According to ML-r2SCAN, ordered Ba1.25Sr3.75Sc (P-62m) has a spectral width of the indefinite-permittivity range of 0.000 eV.
At the ML-r2SCAN level, Al14ZnSb (P4/mmm) shows a spectral width of the indefinite-permittivity range of 0.000 eV.
According to ML-r2SCAN, Zr5InSn3 (P312) has a spectral width of the indefinite-permittivity range of 0.000 eV.
According to ML-r2SCAN, LuMgSb (P-62m) has a spectral width of the indefinite-permittivity range of 0.000 eV.
According to ML-r2SCAN, TaSr2Ga3 (P4/mmm) has a spectral width of the indefinite-permittivity range of 0.000 eV.
According to ML-r2SCAN, SrMg2AuGe (I4mm) has a spectral width of the indefinite-permittivity range of 0.000 eV.
At the ML-r2SCAN level, Sc6WSn2 (Imm2) shows a spectral width of the indefinite-permittivity range of 0.000 eV.
At the ML-r2SCAN level, ZrAl2SnOs3 (Imma) shows a spectral width of the indefinite-permittivity range of 0.000 eV.
According to ML-r2SCAN, Zr5VTeC4S (P-6m2) has a spectral width of the indefinite-permittivity range of 0.000 eV.
According to ML-r2SCAN, Sc6AlGa2Te3 (Amm2) has a spectral width of the indefinite-permittivity range of 0.000 eV.
According to ML-r2SCAN, Ca3Pt7Ga4 (C2/m) has a spectral width of the indefinite-permittivity range of 0.000 eV.
At the ML-r2SCAN level, CaRu2Au2B (Immm) shows a spectral width of the indefinite-permittivity range of 0.000 eV.
According to ML-r2SCAN, Mg3Au4In (P4mm) has a spectral width of the indefinite-permittivity range of 0.000 eV.
According to ML-r2SCAN, Mg3Ti3Mn3Cu4Rh6 (Cm) has a spectral width of the indefinite-permittivity range of 0.000 eV.
At the ML-r2SCAN level, HfZnSi2 (P4/nmm) shows a spectral width of the indefinite-permittivity range of 0.000 eV.
At the ML-r2SCAN level, Ba3LaGe5Pt3 (P2/c) shows a spectral width of the indefinite-permittivity range of 0.000 eV.
At the ML-r2SCAN level, Sc2CuNiAl (Imm2) shows a spectral width of the indefinite-permittivity range of 0.000 eV.
At the ML-r2SCAN level, La2Pd4Ga3Al (P-3m1) shows a spectral width of the indefinite-permittivity range of 0.000 eV.
At the ML-r2SCAN level, Ba9Zn6In8Cu16Ge2Pd3 (P4/mmm) shows a spectral width of the indefinite-permittivity range of 0.000 eV.
At the ML-r2SCAN level, La3ScIn12 (P4/mmm) shows a spectral width of the indefinite-permittivity range of 0.000 eV.
According to ML-r2SCAN, Ta4CoAs (P4/mcc) has a spectral width of the indefinite-permittivity range of 0.000 eV.
According to ML-r2SCAN, PPdPtAl (R3m) has a spectral width of the indefinite-permittivity range of 0.000 eV.
According to ML-r2SCAN, Pt8NiSi2 (C2/m) has a spectral width of the indefinite-permittivity range of 0.000 eV.
At the ML-r2SCAN level, Sr2PIn6 (P-3m1) shows a spectral width of the indefinite-permittivity range of 0.000 eV.